Surrogate-model predictions (not simulated directly):

compound, method, remark, formation energy [eV/atom]
amorphous Si62Al38 oxynitride with 32% N, ML-DFT (r2SCAN), a learned potential made the glass, -2.3
Sb₂₃Se₆₀Te₁₇ glass, ML-r2SCAN+D3, a learned potential made the glass, 0.0
Si₃₃Te₆₇ glass, ML-r2SCAN+D3, a learned potential made the glass, 0.0
Si₀.₇₇Ti₀.₂₃OxNy glass (N/(N+O) = 0.19), ML-DFT (r2SCAN), a learned potential made the glass, -2.5
amorphous Si59Y28Yb13 oxynitride with 36% N, ML-DFT (r2SCAN), a learned potential made the glass, -2.5
amorphous Si97Sm3 oxide, ML-DFT (r2SCAN), a learned potential made the glass, -2.9
"SiO₂-Sc₂O₃-Y₂O₃-Al₂O₃ glass (15.6 mol% Sc₂O₃, 10.2 mol% Y₂O₃ and 10.2 mol% Al₂O₃, balance SiO₂)", ML-DFT (r2SCAN), a learned potential made the glass, -3.2
"Al₂O₃-SiO₂-TiO₂ glass (20.8 mol% SiO₂ and 19.2 mol% TiO₂, balance Al₂O₃)", ML-DFT (r2SCAN), a learned potential made the glass, -3.1